Estimated by a model fitted to DFT

Calculations on AlP(100) (F-43m) grown on CaCd2Sb2(0001) (P-3m1) with surrogate r²SCAN+rVV10 yield a work of separation W_sep of 1.08 J/m2.

Calculations on CoSi2(111) (Fm-3m) grown on SrZnO2(001) (Pnma) with surrogate r²SCAN+rVV10 (remark: this method failed a lab check: work of separation) yield a work of separation W_sep of 1.86 J/m2.

With surrogate r²SCAN+rVV10, we obtain for P4/mmm MnPt(110) on P21 Te2O5(001) (remark: this method failed a lab check: work of separation) a work of separation W_sep of 1.64 J/m2.

With surrogate r²SCAN+rVV10, we obtain for the Pd(001)/W2B(101) interface (remark: this method has passed no lab check, and failed one on pairs that react) a work of separation W_sep of 5.09 J/m2.

Calculations on VRh3(100) (Pm-3m) grown on CuSe2(101) (Pnnm) with surrogate r²SCAN+rVV10 yield a work of separation W_sep of 3.96 J/m2.

With surrogate r²SCAN+rVV10, we obtain for the V(110)/PtSi(111) interface (remark: this method has passed no lab check, and failed one on pairs that react) a work of separation W_sep of 4.25 J/m2.

With surrogate r²SCAN+rVV10, we obtain for P31c Ge3N4(10-10) on P-4m2 AlInP2(112) [zincblende (110)] a work of separation W_sep of 2.13 J/m2.

Calculations on BaHfN2(001) (P4/nmm) grown on KBr(100) (Fm-3m) with surrogate r²SCAN+rVV10 yield a work of separation W_sep of 0.32 J/m2.

With surrogate r²SCAN+rVV10, we obtain for P42/mnm TaO2(100) on Pm-3n Nb3Sn(111) a work of separation W_sep of 2.04 J/m2.

Calculations on Sr(0001) (P63/mmc) grown on CoAl(110) (Pm-3m) with surrogate r²SCAN+rVV10 yield a work of separation W_sep of 2.1 J/m2.

Calculations on R-3m Bi3Se4(0001) on Pm-3m MgAu(100) with surrogate r²SCAN+rVV10 yield a work of separation W_sep of 2 J/m2.

With surrogate r²SCAN+rVV10, we obtain for WB2(0001) (P63/mmc) grown on C(110) (Fd-3m) (remark: this method failed a lab check: work of separation) a work of separation W_sep of 6.19 J/m2.

Calculations on AgGaTe2(110) (I-42d) grown on ZnSnSb2(110) (I-42d) with surrogate r²SCAN+rVV10 yield a work of separation W_sep of 1.02 J/m2.

With surrogate r²SCAN+rVV10, we obtain for SrF2(110) (Fm-3m) grown on CuAlO2(01-12) (R-3m) a work of separation W_sep of 0.99 J/m2.

With surrogate r²SCAN+rVV10, we obtain for Bi2GeO5(100) (Cmc21) grown on Cs2TeBr6(100) (Fm-3m) a work of separation W_sep of 0.28 J/m2.

With surrogate r²SCAN+rVV10, we obtain for Mo3Ge(100) (Pm-3n) grown on ZrO2(100) (P42/nmc) (remark: this method failed a lab check: work of separation) a work of separation W_sep of 1.75 J/m2.

Calculations on Ni3N(10-11) (P6322) grown on HfRu(110) (Pm-3m) with surrogate r²SCAN+rVV10 yield a work of separation W_sep of 4.44 J/m2.

Calculations on ThTe(110) (Pm-3m) grown on Cu2GeSe3(010) (Cc) with surrogate r²SCAN+rVV10 (remark: this method failed a lab check: work of separation) yield a work of separation W_sep of 1.86 J/m2.

With surrogate r²SCAN+rVV10, we obtain for the Zr(0001)/NbO(110) interface (remark: this method has passed no lab check, and failed one on pairs that react) a work of separation W_sep of 3.75 J/m2.

Calculations on FeNi3(111) (Pm-3m) grown on RhF3(0001) (R-3c) with surrogate r²SCAN+rVV10 (remark: this method failed a lab check: work of separation) yield a work of separation W_sep of 2.21 J/m2.

With surrogate r²SCAN+rVV10, we obtain for Ru(10-10) (P63/mmc) grown on TiB(101) (Pnma) a work of separation W_sep of 5.24 J/m2.

Calculations on Cu(110) (Fm-3m) grown on V2B3(010) (Cmcm) with surrogate r²SCAN+rVV10 yield a work of separation W_sep of 3.95 J/m2.

With surrogate r²SCAN+rVV10, we obtain for Im-3m Li(110) on Fm-3m SrF2(111) (remark: this method failed a lab check: work of separation) a work of separation W_sep of 0.52 J/m2.

With surrogate r²SCAN+rVV10, we obtain for NdS(100) (Fm-3m) grown on Cu2S(101) (P43212) (remark: this method failed a lab check: work of separation) a work of separation W_sep of 1.23 J/m2.

With surrogate r²SCAN+rVV10, we obtain for Mo3Si(110) (Pm-3n) grown on Cu3NbSe4(110) (P-43m) (remark: this method failed a lab check: work of separation) a work of separation W_sep of 2.7 J/m2.

With surrogate r²SCAN+rVV10, we obtain for Ir2Si(001) (Pnma) grown on ScS(100) (Fm-3m) a work of separation W_sep of 2.36 J/m2.

Calculations on P-3m1 Sc2C(0001) on I4/mmm K2MgH4(001) with surrogate r²SCAN+rVV10 (remark: this method failed a lab check: work of separation) yield a work of separation W_sep of 0.42 J/m2.

With surrogate r²SCAN+rVV10, we obtain for Sr(111) on VN(110) (rock salt structure) (remark: this method has passed no lab check, and failed one on pairs that react) a work of separation W_sep of 2.29 J/m2.

Calculations on Pt5Se4(001) (P21/c) grown on Zr5Ge3(10-10) (P63/mcm) with surrogate r²SCAN+rVV10 yield a work of separation W_sep of 3.23 J/m2.

Calculations on WSi2(101) (I4/mmm) grown on Tl(0001) (P63/mmc) with surrogate r²SCAN+rVV10 yield a work of separation W_sep of 1.42 J/m2.

Calculations on Pt(110) (Fm-3m) grown on TiS2(0001) (P-3m1) with surrogate r²SCAN+rVV10 (remark: this method failed a lab check: work of separation) yield a work of separation W_sep of 1.72 J/m2.

Calculations on the Bi(0001)/Mo2B(101) interface with surrogate r²SCAN+rVV10 (remark: this method has passed no lab check, and failed one on pairs that react) yield a work of separation W_sep of 1.89 J/m2.